Surrogate-model predictions for materials that may not exist.

We ran ML-DFT-r2SCAN on a neutral Co vacancy in Zr6Co7Al16 (space group Fm-3m) (Co-rich) and found that its change of net moment is 0.00 μB. We ran ML-DFT-r2SCAN on rhombohedral CaAg3HfTa3O12 (space group R3c) (calculated at 300 K) and found that its tunnelling percent of conductivity is 39.8. We ran ML-DFT-r2SCAN on tetragonal CaPdAlGa2 (space group I-4m2) and found that its permittivity at 633 nm (ε1) is -5.0. We ran ML-r2SCAN+U shifted to the HSE06 gap on triclinic Na5Ga5Si7O24 (space group P1) and found that its onset of direct absorption at 10 per μm is 7.25 eV. When monoclinic Na3Eu2NbN4 (space group P2/m) is calculated with ML-r2SCAN+U, the Curie Weiss temperature is 32 K. We ran ML-r2SCAN+rVV10 on a-Ge33As16Sb18Se33 (remark: a learned potential made the glass) and found that its mean bond length is 2.539 Å. We ran ML-r2SCAN+rVV10 on triclinic C19H15KO2 (space group P-1) and found that its volume is 9.72 Å³/atom. When Ba2CuS (space group I41/amd) is calculated with ML-r2SCAN+rVV10, the mean interband ε2 from 800 to 2500 nm is 10.1.